| formula | symmetry | system | functional | remark | result |
|---|---|---|---|---|---|
| junction between β-(AlxIn1−x)2O3 (x = 0.75) and β-(AlxGa1−x)2O3 (x = 0.375), (001) orientation, at the in-plane lattice constant of β-Al1.25In0.25Ga0.5O3 | - | - | an ML model of a dielectric-dependent hybrid with spin–orbit coupling | this method failed a lab check | conduction-band offset (second layer minus the first layer) -0.1 eV |
| orthorhombic BaCaSi | Pnma | interstitial Li (Li(i)) | an ML model of the study of a defect (r2SCAN, against HSE06's band edges) | further charges may be stable | formation energy of the defect with the Fermi level at mid-gap, under growth conditions that favour it 0.4 eV |
| Tb5SiSe5 | C2/m | (010) surface | ML-r2SCAN+rVV10 | - | E_vac − EF 3.5 eV |
| trigonal Na2TiMoO6 | P-31c | - | ML-r²SCAN | - | electron band mass 4 mₑ |
| monoclinic MgSnP2O7 | P21/c | neutral P vacancy defect (Vac(P)), under phosphorus-rich conditions | ML-r²SCAN | - | formation energy 9.2 eV |
| tetragonal KRb3Tl4Br16 | I-4 | - | ML-HSE06 | - | electronic dielectric constant 3.4 |
| triclinic Mg6Be5Si5Hg3AuS20 | P-1 | temperature: 300 | ML-r²SCAN | - | isotopically pure average lattice thermal conductivity at 300 K (r2SCAN, BTE) 1.6 W/(m·K) |
| HgCd3As2Br2 | Pmma | - | ML-r2SCAN+rVV10 | - | hole effective mass 0.6 mₑ |
| junction between GaSb and Al0.125Ga0.875As0.25Sb0.75, (110) orientation, at the in-plane lattice constant of Zn0.125Mg0.875Se | - | - | ML-HSE06 with spin–orbit coupling | this method failed a lab check | conduction-band offset (second layer minus the first layer) 0.0 eV |
| junction between InxGa1−xAs (x = 0.875) and In0.375Al0.625As0.875Sb0.125, (001) orientation, at the in-plane lattice constant of In0.75Al0.25As | - | - | ML-HSE06 with spin–orbit coupling | this method failed a lab check | conduction-band offset (second layer minus the first layer) 0.8 eV |
| monoclinic YSiS3 | P21/c | temperature: 300 | ML-r2SCAN+rVV10 | - | isotopically pure average lattice thermal conductivity at 300 K (r2SCAN, BTE) 1.5 W/(m·K) |
| junction between KTaO3 and PbHfO3, (001) orientation, at the in-plane lattice constant of KTa0.75Nb0.25O3 | - | - | an ML model of a dielectric-dependent hybrid with spin–orbit coupling | this method failed a lab check | valence-band offset (first layer minus the second layer) -0.9 eV |
| junction between In0.3125Ga0.6875As0.6875P0.3125 and In0.1875Al0.5625Ga0.25As, (001) orientation, at the in-plane lattice constant of In0.125Ga0.875As | - | - | ML-HSE06 with spin–orbit coupling | this method failed a lab check | conduction-band offset (second layer minus the first layer) 0.5 eV |
| tetragonal Ra2ZrTiO6 | I4/m | Ti_Zr + Zr_Ti antisite pair, charge: 0 | ML-r²SCAN | - | formation energy of a pair of neighbouring anti-site defects 0.2 eV |
| LiErF4 | I41/a | at 300 K | ML-r²SCAN | - | lattice thermal conductivity κl in the absence of isotopic disorder 6 W/(m·K) |
| Pd with Li in solid solution (850 K) | - | - | ML-r²SCAN | - | grain-boundary segregation free energy ΔG_seg 0.0 eV |
| monoclinic KNaPtP2 | P21 | - | ML-r²SCAN | - | electron band mass 0.8 mₑ |
| triclinic CaZn15V16O48 | P1 | - | ML-r2SCAN+U | - | heat of formation -2.2 eV/atom |
| amorphous Hf39B37Ca24 oxynitride with 7% N | - | - | ML-r2SCAN with HSE06's shift | a learned potential made the glass; this method failed a lab check | estimated Tauc band gap 5.1 eV |
| SiTaAlOx glass (Si:Ta:Al = 66:23:11) | - | - | an ML model of a learned potential | - | dens. 3.3 g cm⁻³ |
| RhSn contact to H-terminated diamond(100) | - | - | ML-r²SCAN | - | specific interfacial energy 1.2 J/m² |
| junction between In0.625Al0.375As0.9375P0.0625 and InAs1−xPx (x = 0.8125), (001) orientation, at the in-plane lattice constant of InAs | - | - | ML-HSE06 with spin–orbit coupling | this method failed a lab check | valence-band offset (first layer minus the second layer) 0.1 eV |
| (110) orthorhombic Sc3Y4Zn4 surface | Immm | - | ML-r²SCAN | - | E_vac − EF 3.3 eV |
| orthorhombic CaYNi4Si4 | Cmmm | - | ML-r²SCAN | - | estimated band gap 0.0 eV |